Q: What does ML-r²SCAN+rVV10 with HSE06 band edges give for Li(110) on LaPO4(010) (monazite structure)?
A: The Ec − EF at the interface is 1.9 eV.

Q: What does ML-r²SCAN+rVV10 with HSE06 band edges give for an Ag (001)/CaWO4 (001) stack?
A: The Ec − EF at the interface is 1.0 eV.

Task: estimate the ML-r²SCAN+rVV10 with HSE06 band edges result for an Ir (111)/LaInO3 (010) stack.
Answer: Ec − EF at the interface 2.2 eV

Q: What does ML-r²SCAN+rVV10 with HSE06 band edges give for a Mo (110)/LaInO3 (100) stack?
A: The Ec − EF at the interface is 0.8 eV.

Task: estimate the ML-r²SCAN+rVV10 with HSE06 band edges result for a Re (0001)/baddeleyite-type HfO2 (001) stack.
Answer: Ec − EF at the interface 1.8 eV

Q: What does ML-r²SCAN+rVV10 with HSE06 band edges give for a Tl (0001)/YTaO4 (010) stack?
A: The Ec − EF at the interface is 0.9 eV.

Q: What does ML-r²SCAN+rVV10 with HSE06 band edges give for a RuAl (110)/Mg2SiO4 (100) stack?
A: The Ec − EF at the interface is 3.3 eV.

Q: What does ML-r²SCAN+rVV10 with HSE06 band edges give for a Zn (0001)/baddeleyite-type HfO2 (111) stack?
A: The Ec − EF at the interface is 1.5 eV.

Task: estimate the ML-r²SCAN+rVV10 with HSE06 band edges result for Al(111) on LaPO4(001) (monazite structure).
Answer: Ec − EF at the interface 2.5 eV

Task: estimate the ML-r²SCAN+rVV10 with HSE06 band edges result for a Tl (0001)/LiF (110) stack.
Answer: Ec − EF at the interface 5.7 eV

Task: estimate the ML-r²SCAN+rVV10 with HSE06 band edges result for a Mo (110)/KTaO3 (110) stack.
Answer: Ec − EF at the interface -0.3 eV